# Surrogate-model predictions for materials that may not exist

formula  method  remark  E_form [eV/atom]
amorphous Ta31Ga26Te43  ML-r2SCAN+rVV10  a learned potential made the glass  -0.18
amorphous Ni54Fe24Ta13Ti9  ML-r²SCAN  a learned potential made the glass  -0.08
melt-quenched amorphous Si28Ga25Se47  ML-r2SCAN+rVV10  a learned potential made the glass  -0.34
amorphous Ti47Cu38Sn15  ML-r²SCAN  a learned potential made the glass  -0.04
amorphous Ge58Sb3Se9Te30  ML-r2SCAN+rVV10  a learned potential made the glass  0.08
melt-quenched amorphous 74In2O3–13.5Y2O3–4.8Ga2O3–7.7GeO2 (mol%)  ML-r2SCAN+rVV10  a learned potential made the glass  -2.07
amorphous Al95Se5 oxide  ML-r2SCAN+rVV10  a learned potential made the glass  -3.15
melt-quenched amorphous Sb58Ge14Te28  ML-r2SCAN+rVV10  a learned potential made the glass  0.09
melt-quenched amorphous 78.6TeO2–15.6Al2O3–5.8TiO2 (mol%)  ML-r2SCAN+rVV10  a learned potential made the glass  -1.69
melt-quenched amorphous Al0.86Zn0.1Hf0.04O1.201N0.179  ML-r2SCAN+rVV10  a learned potential made the glass  -2.85
amorphous Ge16Sb7Se42Te35  ML-r2SCAN+rVV10  a learned potential made the glass  -0.06
melt-quenched amorphous 52.4Al2O3–41.3SiO2–6.3Ta2O5 (mol%)  ML-r2SCAN+rVV10  a learned potential made the glass  -3.11
melt-quenched amorphous Si61Mo13B26  ML-r²SCAN  a learned potential made the glass  0.22
melt-quenched amorphous 58.7La2O3–41.3MgO (mol%)  ML-r2SCAN+rVV10  a learned potential made the glass  -3.45
amorphous La26As15Se59  ML-r2SCAN+rVV10  a learned potential made the glass  -1.20
amorphous Sn75Mg19In6 oxide  ML-r2SCAN+rVV10  a learned potential made the glass  -1.92
melt-quenched amorphous 43.9Al2O3–47.5SiO2–8.6ZrO2 (mol%)  ML-r2SCAN+rVV10  a learned potential made the glass  -3.13
melt-quenched amorphous 90.5Nb2O5–9.5TiO2 (mol%)  ML-r2SCAN+rVV10  a learned potential made the glass  -2.86
melt-quenched amorphous C87Al13 (density 3.115 g/cm³)  ML-r2SCAN+rVV10  a learned potential made the glass  0.57
amorphous Si90Ta10  ML-r²SCAN  a learned potential made the glass  0.25
amorphous Al43Bi29B28 oxide  ML-r2SCAN+rVV10  a learned potential made the glass  -2.45
melt-quenched amorphous B64H25Si11 (density 1.876 g/cm³)  ML-r2SCAN+rVV10  a learned potential made the glass  0.15
amorphous Ga83Mg17 oxide  ML-r2SCAN+rVV10  a learned potential made the glass  -2.15
amorphous Al47Cu53  ML-r²SCAN  a learned potential made the glass  -0.12